Surrogate-model predictions for materials that may not exist (not calculations):

Calculations on Ta5Nb10HgN16 (P-6) with ML-r²SCAN yield a predicted bandgap energy of 0.00 eV.

With ML-r²SCAN, we obtain for Cu₃FeMg₁₄KSb₃ (Pmmn, orthorhombic) a predicted bandgap energy of 0.00 eV.

Calculations on ZnSnHgSe2S2 (P21/c) with ML-r2SCAN+rVV10 yield a predicted bandgap energy of 1.11 eV.

Calculations on LaMnPt (Pnma) with ML-r²SCAN yield a predicted bandgap energy of 0.00 eV.

Calculations on Ti₄Si₃Ir (Pmmm, orthorhombic) with ML-r²SCAN yield a predicted bandgap energy of 0.00 eV.

Calculations on CoNi4Ag (P4/mmm) with ML-r²SCAN yield a predicted bandgap energy of 0.00 eV.

With ML-r²SCAN, we obtain for Al₂Ni₉Co (C222₁, orthorhombic) a predicted bandgap energy of 0.00 eV.

Calculations on SrMgZnSb2 (Cmc21) with ML-r2SCAN+rVV10 yield a predicted bandgap energy of 0.45 eV.

Calculations on ZrYSbO₆ (P3̄1c, trigonal) with ML-r²SCAN yield a predicted bandgap energy of 4.22 eV.

With ML-r2SCAN+rVV10, we obtain for AlYP₂ (P3m1, trigonal) a predicted bandgap energy of 0.73 eV.

Calculations on Mn₃Zr₅N₈ (Pmmm, orthorhombic) with ML-r²SCAN yield a predicted bandgap energy of 0.00 eV.

With ML-r2SCAN+rVV10, we obtain for NiB₂₈N₂₈ (P2/m, monoclinic) a predicted bandgap energy of 1.31 eV.